All values below are estimates from a machine-learned model of what the named method would give, not calculations or measurements. Some random noise has been added.

The estimated r2SCAN relaxed work of separation (cost per unit area of detaching the film, with the impurity on the more favourable face) for V(110) on PbF2(111) (fluorite structure) with 0.60 ML of N between them (remark: not checked against measurements) is 0.3 J/m².
When the F_i defect at the SiGe(110) face beneath a layer of Pt2Si (remark: an idealized interface) is treated with estimated r2SCAN, the interfacial segregation energy (energy at the preferred interface site, taking the semiconductor interior as zero) is about -0.37 eV.
For an extra H atom between lattice sites at the buried interface of CaSi-covered Si(110) (remark: an idealized interface), we find the estimated r2SCAN energy of segregation (dopant at the optimal interface site minus dopant in the semiconductor) to be -1.30 eV.
The predicted pair binding strength (energy by which the neutral pair lies below its separate neutral constituents) for Mo at a site normally held by Ge directly beside one Cd atom in place of a host Ge atom in germanium, using estimated HSE06, is about -0.33 eV.
Result for interstitial Cl and an extra Ta atom between lattice sites side by side in Si (Fd-3m), estimated HSE06 level, pair stabilization energy (energy saved by combining two neutral defects into a neutral complex): 0.5 eV.
With exchange and correlation described by estimated r2SCAN+rVV10, the relaxed work of separation (impurity left on the energetically preferred surface) for an overlayer of Au(111) on zinc blende-type SiC(110) with a sheet density of 7.5e14 Mn atoms per cm² at the buried interface (remark: this method failed its lab check) is 2.6 J/m2.
Estimated r2SCAN+rVV10 puts the impurity-modified work of separation for ZnO(10-10) (wurtzite structure) coated with Pd(111), with 0.47 ML of S at the boundary (remark: this method failed a lab check: a work of adhesion's change between two substrates) at 0.35 J/m².
For the Ag interstitial attached to a single Al3V defect in silicon (remark: all defects neutral), estimated HSE06 gives the interstitial trapping energy as 3.1 eV.
Using estimated HSE06, we find that the pairwise binding energy for the Fe interstitial and Cr at a site normally held by Sr side by side in tetragonal SrTiO3 (remark: all defects neutral) is 2.9 eV.
Evaluating the pairing energy (isolated neutral defects minus neutral pair, positive if bound) for S at an interstitial site in the first coordination shell of one Cl atom in place of a host O atom in GeO2 (P3121) with estimated HSE06 gives 2.1 eV.
The segregation energy that estimated r2SCAN assigns to Al on a host lattice site where HfSi meets SiGe(110) (remark: an idealized interface) is -0.7 eV.
For a system consisting of Ag(111) on Ni2B(112) (CuAl2 structure) with N at an areal density of 2.8 nm^-2 where the two meet (remark: this method has passed no lab check, and failed one on pairs that react), the estimated r2SCAN+rVV10 work of separation (relaxed separated slabs minus the joined interface, per unit area, with the impurity on its preferred side) is 2.3 J/m2.
This section concerns Ga on the Si sublattice and Nb occupying one Si site on neighbouring sites in silicon, whose neutral complex binding energy in estimated HSE06 is 1.13 eV.
